Learned estimates of DFT results (not calculations).

Calculations on BiOCl monolayer on a ZrSiSe electrode with ML-r²SCAN+rVV10 yield a unrelaxed work of separation of 0.22 J/m².

Calculations on orthorhombic Be7CaGeN4O4 in Aea2, #41 with ML-r2SCAN yield a predicted band gap of 4.16 eV.

Calculations on phosphorene monolayer on an Al(100) electrode with ML-r²SCAN+rVV10 with HSE06 band edges (remark: this method failed a lab check) yield an electron barrier of 0.45 eV.

Calculations on I4/mcm CuAl2(101) on F-43m SiC(110) with ML-r²SCAN+rVV10 with HSE06 band edges (remark: this method failed a lab check) yield an electron barrier of 0.58 eV.

Calculations on Sr5ZrSi4N10 in P-1 (at 300 K) with ML-r2SCAN yield an isotopically pure lattice thermal conductivity of 2.57 W/(m K).

With ML-r2SCAN, we obtain for Si as a dilute alloying solute in tetragonal tin (Sn) in I4_1/amd, #141 a heat of solution from its element of 0.95 eV.

With ML-r²SCAN with HSE06 band edges, we obtain for CaMg2 on SiGe(001) (remark: this method failed a lab check) an electron barrier of 0.35 eV.

Calculations on a dilute Ga solute in Ta in Im-3m with ML-r2SCAN yield a heat of solution from its element of -0.40 eV.

Calculations on orthorhombic ordered K0.25Na0.75InTe2 in Pccm, #49 with ML-r²SCAN+rVV10 yield a shear modulus of 13.2 GPa.

With ML-HSE06, we obtain for the (11-1) surface of SrCaI4 in P2/c (from the bulk band edges) an ionization energy of 7.06 eV.

With ML-r²SCAN+rVV10, we obtain for the Sr3SnO(100)/NiSi(001) interface (remark: this method failed a lab check) a work of separation of 2.10 J/m².

With ML-r²SCAN+rVV10, we obtain for a-C0.65Bi0.2H0.15 (2.415 g/cc) (remark: a learned potential made the glass) a Young's modulus of 155 GPa.

With ML-r²SCAN+rVV10, we obtain for triclinic Ag2MgS2Se2Sn in P1, #1 a predicted band gap of 0.97 eV.

Calculations on amorphous Zr59H21Na20 oxide with ML-r2SCAN (remark: a learned potential made the glass) yield a static dielectric constant of 17.7.

Calculations on trigonal Ca7H2Sb4SeSr in P-3m1, #164 with ML-r²SCAN+rVV10 yield a mean electron effective mass of 0.65 m_e.

Calculations on Ba2In3SnAuSe8 in Cc with ML-r²SCAN+rVV10 yield a bulk modulus of 30.3 GPa.

With ML-r2SCAN, we obtain for (P,Ti)O_x-inserted amorphous SiO2/HfO2 (inserted cations: 75% P, 25% Ti) (remark: a learned potential made the glass; this method failed a lab check; the HfO2 is largely crystalline) a threshold shift of -0.424 V.

With ML-r²SCAN+U, we obtain for the (110) face of cubic MnO4Sc2 in Fd-3m, #227 a surface energy of 1.61 J/m2.

With ML-r2SCAN, we obtain for a neutral Pd vacancy in Pd4Pt5Zn2 in C2/m (Pd-rich) a formation energy of 0.86 eV.

Calculations on (Nb,Te)O_x-inserted amorphous SiO2/HfO2 (inserted cations: 75% Nb, 25% Te) with ML-r2SCAN (remark: a learned potential made the glass; this method failed a lab check; the HfO2 is largely crystalline) yield a threshold shift of -0.476 V.

Calculations on the (10-1) face of monoclinic thulium titanate (Tm2Ti2O7) in P2_1/m, #11 with ML-r2SCAN yield a surface energy of 1.13 J/m2.

With ML-r²SCAN+rVV10, we obtain for triclinic As5Bi6MgSiTe3 in P1, #1 a bulk modulus of 33.4 GPa.

With ML-r2SCAN, we obtain for rhombohedral Cu2La2Zn in R32, #155 a predicted band gap of 0.00 eV.

Calculations on triclinic AsB2Mg2O9Sc in P-1, #2 with ML-r2SCAN yield a hole mass of 7.8 m_e.